AgCoO2 (0001)/LaAsTe (001) by ML-r2SCAN+rVV10 -> interface dipole 0.26 eV
C2/m As2Te3(001) on P-3m1 CaMg2Sb2(0001) by ML-r2SCAN+rVV10 -> interface dipole 0.42 eV
Co2B (101)/Cu2CdSnS4 (001) by ML-r2SCAN+rVV10 -> interface dipole -0.20 eV
RbCl (110)/Mg3NF3 (100), coincidence cell 2 by ML-r2SCAN+rVV10 -> interface dipole -0.52 eV
PtGe2 (010)/Nd2S3 (100) by ML-r2SCAN+rVV10 -> interface dipole 0.09 eV
NiAs (10-10)/InPO4 (011) by ML-r2SCAN+rVV10 -> interface dipole -0.98 eV
TiS2 (0001)/t-ZrO2 (001) by ML-r2SCAN+rVV10 -> interface dipole -0.20 eV
P4/nmm LaOCl(001) on P2/c GdTaO4(001), fit 3 by ML-r2SCAN+rVV10 -> interface dipole -0.13 eV
Pd (110)/InSe (0001) (P63/mmc) by ML-r2SCAN+rVV10 -> interface dipole 0.11 eV
CoSi2 (110)/ZnAs2 (100) by ML-r2SCAN+rVV10 -> interface dipole 0.83 eV
P-31m InSiTe3(0001) on Fm-3m LiCl(100) by ML-r2SCAN+rVV10 -> interface dipole 0.01 eV
Ge2As2Te5 (0001)/hexagonal Si3N4 (0001) by ML-r2SCAN+rVV10 -> interface dipole -1.13 eV
P-43m Cu3NbS4(110) on P21/m HfS3(001) by ML-r2SCAN+rVV10 -> interface dipole 0.24 eV
NiMnSb (110)/CuGaSe2 (101) by ML-r2SCAN+rVV10 -> interface dipole -0.32 eV
AlSb (100)/TeO2 (101) by ML-r2SCAN+rVV10 -> interface dipole 0.66 eV
Nb3Si (100)/Na3MgO (100) (Pm-3m) by ML-r2SCAN+rVV10 -> interface dipole 1.57 eV
HfW2 (110)/ZnF2 (100), coincidence cell 4 by ML-r2SCAN+rVV10 -> interface dipole -1.45 eV
P63mc CdSe(10-10) on P63/mmc CaIn2P2(0001) by ML-r2SCAN+rVV10 -> interface dipole 0.49 eV
GeF2 (100)/SnSb2Te4 (0001) by ML-r2SCAN+rVV10 -> interface dipole 0.02 eV
Pn-3m Cu2O(111) on P-3m1 SnS2(0001), fit 2 by ML-r2SCAN+rVV10 -> interface dipole -0.53 eV
NaBiO3 (0001)/La2Zr2O7 (110) by ML-r2SCAN+rVV10 -> interface dipole -0.85 eV
InI (001)/RbAu (110) by ML-r2SCAN+rVV10 -> interface dipole 1.35 eV
Au (100)/cubic antiperovskite Na3OI (100) by ML-r2SCAN+rVV10 -> interface dipole 2.34 eV
Se (10-10)/AlSb (110), coincidence cell 2 by ML-r2SCAN+rVV10 -> interface dipole 0.00 eV
PbTi3O7 (100)/ScPdSb (110) by ML-r2SCAN+rVV10 -> interface dipole -0.81 eV
ZnCr2O4 (110)/CaO (100) by ML-r2SCAN+rVV10 -> interface dipole 1.91 eV
La4O4Se3 (110)/Li3As (0001) by ML-r2SCAN+rVV10 -> interface dipole 0.67 eV
P6/mmm ScB2(10-11) on I-4 Cu2ZnSnS4(100) by ML-r2SCAN+rVV10 -> interface dipole -1.29 eV
Bi2Se3 (0001)/GaSb (110) by ML-r2SCAN+rVV10 -> interface dipole 0.27 eV
Dy (10-10)/BiSe2 (100) by ML-r2SCAN+rVV10 -> interface dipole -1.52 eV
CdZnTe2 (100) [zincblende (110)]/BaZrO3 (100) by ML-r2SCAN+rVV10 -> interface dipole 1.29 eV
BaZnO2 (01-12)/CaCrO4 (100) by ML-r2SCAN+rVV10 -> interface dipole -0.82 eV